Learned estimates of DFT results for known or invented materials (not first-principles results)

Ca4SbNTe (space group No. 160) was studied in ML-r²SCAN+rVV10, where its speed of sound (transverse waves) equals 2.82 km s⁻¹.
YMgPd5P2 (yttrium magnesium palladium phosphide) (space group No. 123) was studied in ML-r²SCAN, where its speed of sound (transverse waves) equals 2.62 km s⁻¹.
the Fe-Ru-Sn compound Fe2RuSn3 (space group No. 65) was studied in ML-r²SCAN, where its speed of sound (transverse waves) equals 2.60 km s⁻¹.
Mn3CrCu2Rh2 (space group Pmm2) was studied in ML-r²SCAN, where its speed of sound (transverse waves) equals 2.80 km s⁻¹.
ScMgAg2 (space group R-3m) was studied in ML-r²SCAN, where its speed of sound (transverse waves) equals 2.13 km s⁻¹.
MgPdZn2In (space group Cmcm) was studied in ML-r²SCAN, where its speed of sound (transverse waves) equals 2.11 km s⁻¹.
Nb3Ni2Sb (niobium nickel antimonide) (space group No. 227) was studied in ML-r²SCAN, where its speed of sound (transverse waves) equals 2.66 km s⁻¹.
Within ML-r²SCAN+rVV10, C6H6PdN4 (space group No. 2) is found to have a speed of sound (transverse waves) of 1.77 km s⁻¹.
Ta6In2C (space group P4/mmm) was studied in ML-r²SCAN, where its speed of sound (transverse waves) equals 2.33 km s⁻¹.
MnSiF6 (space group No. 14) was studied in ML-r²SCAN+U, where its speed of sound (transverse waves) equals 2.81 km s⁻¹.
Within ML-r²SCAN, Na3Ga8Ni10As6P2 (space group R-3m) is found to have a speed of sound (transverse waves) of 2.37 km s⁻¹.
MoGeIr (space group No. 63) was studied in ML-r²SCAN, where its speed of sound (transverse waves) equals 2.88 km s⁻¹.
RbTlTe (rubidium thallium telluride) (space group No. 62) was studied in ML-r²SCAN+rVV10, where its speed of sound (transverse waves) equals 1.169 km s⁻¹.
the Ca-Ni-Rh compound CaNi4Rh6 (space group No. 121) was studied in ML-r²SCAN, where its speed of sound (transverse waves) equals 2.85 km s⁻¹.
Within ML-r²SCAN, Y2IrPdAs4 (yttrium iridium palladium arsenide) (space group No. 38) is found to have a speed of sound (transverse waves) of 2.02 km s⁻¹.
Within ML-r²SCAN, HfZn2In (space group P4/mmm) is found to have a speed of sound (transverse waves) of 2.59 km s⁻¹.
Within ML-r²SCAN, the Mg-Rh-Pd compound MgRhPd6 (space group No. 123) is found to have a speed of sound (transverse waves) of 2.39 km s⁻¹.
the Tm-Sr compound TmSr (space group No. 221) was studied in ML-r²SCAN, where its speed of sound (transverse waves) equals 1.61 km s⁻¹.
Ba2Pb6C3O2 (space group Pm) was studied in ML-r²SCAN, where its speed of sound (transverse waves) equals 1.35 km s⁻¹.
Ba2HfGa2Pd2Pb3 (space group No. 164) was studied in ML-r²SCAN, where its speed of sound (transverse waves) equals 1.48 km s⁻¹.
Within ML-r²SCAN, NbNRhHg (space group No. 216) is found to have a speed of sound (transverse waves) of 2.06 km s⁻¹.
BaGe6 (space group Cmcm) was studied in ML-r²SCAN, where its speed of sound (transverse waves) equals 2.57 km s⁻¹.
Within ML-r²SCAN, ZrNb4Al2C3 (space group R-3m) is found to have a speed of sound (transverse waves) of 4.46 km s⁻¹.
Within ML-r²SCAN, CaPdAs (space group I41md) is found to have a speed of sound (transverse waves) of 2.28 km s⁻¹.
Ti3Cr2Se4 (titanium chromium selenide) (space group No. 12) was studied in ML-r²SCAN, where its speed of sound (transverse waves) equals 2.76 km s⁻¹.
the Mn-Ag-Zn compound MnAg3Zn4 (space group No. 123) was studied in ML-r²SCAN, where its speed of sound (transverse waves) equals 1.88 km s⁻¹.
WGeAs (space group P-62m) was studied in ML-r²SCAN, where its speed of sound (transverse waves) equals 3.09 km s⁻¹.
Within ML-r²SCAN, Mg20ZnCo3O16 (space group P-3) is found to have a speed of sound (transverse waves) of 5.11 km s⁻¹.
ScV3Zn2Si2 (scandium vanadium zinc silicide) (space group No. 1) was studied in ML-r²SCAN, where its speed of sound (transverse waves) equals 3.72 km s⁻¹.
Zn2O3 (space group P1) was studied in ML-r²SCAN+U, where its speed of sound (transverse waves) equals 2.57 km s⁻¹.
the Ga-Cu-Ag-Au compound Ga3Cu3AgAu (space group No. 12) was studied in ML-r²SCAN, where its speed of sound (transverse waves) equals 1.69 km s⁻¹.
Within ML-r²SCAN, HfTi4Fe2Cu2Si7 (space group P4mm) is found to have a speed of sound (transverse waves) of 4.08 km s⁻¹.